Estimates, from a fitted model

# ML-estimated Debye temperature [K]; ML-estimated Vickers hardness [GPa]
PPbClO2 is 232 1.61
Ir6H12As2O7F2 is 267 3.73
Ba7Na2Si2SnS14 is 234 2.80
BaCo2 is 169 2.29
Ti3Al0.65Ga0.35 is 468 6.7
MnSi4 is 734 11.8
Se2V3As3 is 362 4.79
TbPd3As is 224 4.04
Ba5Ti2Ag is 122 0.98
RuOs2 is 493 5.6
Ba2Mn2CuAs2C2 is 259 3.84
TbRh2In is 283 4.25
BaMg2O2 is 403 5.3
HfAsPt is 239 4.89
Sn2TlSe2 is 153 0.81
ZnP is 380 5.2